{"compound": "Ge₂₃As₁₈Ga₁₉S₄₀ glass", "method": "ML-r²SCAN+D3", "remark": "a learned potential made the glass", "estimated electronic gap not counting tail states [eV]": 1.66}
{"compound": "40.2Y₂O₃–41.1Al₂O₃–13.1SiO₂–5.6La₂O₃ glass (mol%)", "method": "ML-DFT (r2SCAN)", "remark": "a learned potential made the glass", "estimated electronic gap counting tail states [eV]": 4.26}
{"compound": "Sr₀.₆₁Si₀.₂₆Sc₀.₁₃O₁.₀₄₈N₀.₁₈₅ glass", "method": "ML-DFT (r2SCAN)", "remark": "a learned potential made the glass", "estimated electronic gap counting tail states [eV]": 2.72}
{"compound": "amorphous Al48Sr22La19Si11 oxide", "method": "ML-DFT (r2SCAN)", "remark": "a learned potential made the glass", "estimated electronic gap counting tail states [eV]": 4.10}